ML estimates for possibly hypothetical materials (not simulated directly)

When a dilute As solute in La in #194 is calculated with ML-r2SCAN, the solution energy relative to the elemental solute is -2.36 eV. We ran ML-r2SCAN on a neutral vacant O site (Va_O) in Ca₂MnO₅ in #62 (oxygen-rich environment) and found that its energy of formation is 0.21 eV. We ran ML-r2SCAN on a dilute Rh solute in Ir in Im-3m and found that its solution energy relative to the elemental solute is -0.07 eV. When HfVNi₄ in #191 is calculated with ML-r2SCAN, the ρ(300 K) is 30.0 μΩ cm.